Rough figures, taken from calculations and perturbed at random

compound, symmetry, system, method, remark, result
monoclinic HfO2, P21/c, Si_Hf-V_O pair, approximate HSE06, -, +2/0 thermodynamic level (from VBM) 4.3 eV
bulk 2H-WS2, -, 1NN complex of one Re atom in place of a host W atom with Cl occupying one S site, approximate HSE06, at or just beyond a band edge in HSE06, thermodynamic charge transition level (+2/+1) from the valence band 0.11 eV
rhombohedral LaAlO3, -, vacancy on the La sublattice with Sr substituting for La as its nearest neighbour, approximate HSE06, Sr_La–v_La(-2) has rearranged away from the named sites; the host may rearrange around Sr_La–v_La(-2), transition level above valence band (-2/-3) 1.13 eV
"Hf0.5Zr0.5O2 in hafnia's polar orthorhombic form, with Hf and Zr in alternate (001) planes", -, Al in place of one Zr atom paired with a Ta atom occupying a Hf site, approximate HSE06, some electrons of Al_Zr–Ta_Hf(-4) may be the host's own; some electrons of Al_Zr–Ta_Hf(-5) may be the host's own; Al_Zr–Ta_Hf(-5) may not be converged, -4/-5 level relative to the VBM 5.3 eV
"hafnon, HfSiO4", -, one Si atom in place of a host Hf atom immediately neighbouring substitutional Si on the Hf site, approximate HSE06, -, location of ε(+3/+2) above the valence band edge 0.73 eV
wurtzite GaN, P63mc, Mn_Ga-H_i pair, approximate HSE06, at or just beyond a band edge in HSE06, location of ε(0/-1) above the valence band edge 3.14 eV
cubic BAs, -, Be on B's site next to Be on B's site, approximate HSE06, -, -1/-2 ionization level above the VBM -0.03 eV
3C-SiC, -, Cl at a C site, approximate HSE06, -, (+2/+1) level measured from the valence band maximum 1.66 eV
CaF2, Fm-3m, "extra, interstitial F atom", approximate HSE06, -, transition level above valence band (0/-1) 1.94 eV
wurtzite AlN, -, first-neighbour pair formed by a single Al vacancy and Sc occupying one Al site, approximate HSE06, Sc_Al–v_Al can rearrange into a lower defect, E(+1/0) − E_VBM 0.96 eV
α-quartz SiO2, -, B on Si's site next to Zr on Si's site, approximate HSE06, -, transition level above valence band (0/-1) 1.56 eV
c-BN, -, Mg replacing a B atom paired with S on the N site, approximate HSE06, -, E(+1/0) − E_VBM 0.3 eV
zinc-blende AlAs, F-43m, H interstitial, approximate HSE06, -, +1/-1 thermodynamic level (from VBM) 0.54 eV
cubic GaSb, -, Si at a Sb site beside substitutional Ga on the Sb sublattice, approximate HSE06, -, ε(-1/-2) − E_V 0.25 eV
α-quartz GeO2, -, Al on the Ge site, approximate HSE06, -, 0/-1 ionization level above the VBM 1.48 eV
rock-salt MgO, -, vacant Mg site in the first coordination shell of a vacant Mg site, approximate HSE06, v_Mg–v_Mg(-4) may not be converged, position of the -3/-4 level above the VBM 2.25 eV